amorphous Hf76Ti12Al12 oxide by ML-r²SCAN (remark: a learned potential made the glass) => static dielectric constant 18.9
cubic IrGeP (P2_13), (210) slab by an ML model of the study of adsorption in HSE06+D4 (starting from r²SCAN's structures) => adsorption energy of sulfur from HSE06 with the D4 dispersion correction -1.18 eV
rhombohedral Nb2MgGa (R3m) by ML-r²SCAN => predicted energy band gap 0.00 eV
amorphous Ge6Te3Se91 by ML-r²SCAN with HSE06's shift (remark: a learned potential made the glass; this method failed a lab check) => predicted E_g (Tauc) 1.44 eV
monoclinic Sc5NiN6 (C2/m) by ML-r²SCAN => ΔE_f -1.68 eV per atom
orthorhombic BaMnSnSe4 (Fdd2), V_Se defect, in the growth that favours it most by ML-r²SCAN with HSE06 band edges (remark: further charges may be stable) => defect formation energy with E_F halfway between the VBM and CBM 1.23 eV
monoclinic In3SbTe6 (P2_1/m) by an ML model of an optimally tuned hybrid with spin-orbit coupling => predicted energy band gap 0.38 eV
Ag2Ge3Se2S2 (Pm) by ML-r²SCAN+rVV10 => average electron effective mass 0.32 m_0